Properties predicted by machine learning for possibly hypothetical materials (not simulated directly).

Ag vacancy in AgZn2InS4 (I-42m) was studied in ML-r2SCAN+rVV10 with HSE06 band edges (remark: further charges may be stable), where its E_c − ε(0/−) equals 2.0 eV. P on the Cr site in Ba3CrF9 (Pnma) was studied in ML-r2SCAN with HSE06 band edges (remark: further charges may be stable), where its E_c − ε(0/−) equals 1.2 eV.